Estimated by a model fitted to DFT

CoGe(001) [C2/m] deposited on BaSb2O6(11-20) [P-31m] | surrogate r2SCAN+rVV10 (remark: this method failed a lab check: work of separation) | work of separation 1.7 J m-2
CoB(110) [Pnma] deposited on NiB(010) [Cmcm] | surrogate r2SCAN+rVV10 | work of separation 4 J m-2
LaSe(100) [Fm-3m] deposited on LaZn5(10-10) [P6/mmm] | surrogate r2SCAN+rVV10 | work of separation 1.4 J m-2
V3Sb(100) [Pm-3n] deposited on Hf(10-10) [P63/mmc] | surrogate r2SCAN+rVV10 | work of separation 4.2 J m-2